Estimated by a model fitted to DFT

Crystal; Method; Remark; Work per unit area to separate the interface into two free surfaces [J/m^2]
Au(111)/CuPN₂(100) junction; ML-r²SCAN+rVV10; this method failed a lab check: work of separation; 1.8
TaO₂(110)/Cr(111) junction; ML-r²SCAN+rVV10; -; 2.68
Fm-3m Mg2Ge(111) on I41/a SrZnF4(001); ML-r²SCAN+rVV10; -; 1.07
I4/m Ti4O5(001) on I4/mcm TiSb2(110); ML-r²SCAN+rVV10; -; 1.67
hexagonal NbN(10-11)/AlTi₄N₃(0001) junction; ML-r²SCAN+rVV10; -; 4.02
Ni₃S₂(01-12)/Pt(100) junction; ML-r²SCAN+rVV10; -; 3.54
P42/mnm RuO2(110) on P42/m PdS(101); ML-r²SCAN+rVV10; this method failed a lab check: work of separation; 1.44
InP(111)A/BeTe(111)B junction; ML-r²SCAN+rVV10; -; 1.94
Ra(110)/HfSi₂(021) junction; ML-r²SCAN+rVV10; -; 1.69
R-3m PdCoO2(0001) on P-3m1 PtSe2(0001); ML-r²SCAN+rVV10; -; 2.53
Fe₂B(001)/Sr(0001) junction; ML-r²SCAN+rVV10; -; 2.35
Pd(111)/ZrS₂(0001) junction; ML-r²SCAN+rVV10; this method failed a lab check: work of separation; 1.51